Machine-learning estimates for possibly hypothetical materials (not calculations).

Formula & Symmetry & Method & Theoretical density [g/cm³] \\
\hline
CeSnOS₂ & P4/nmm & ML-DFT-r2SCAN & 5.4 \\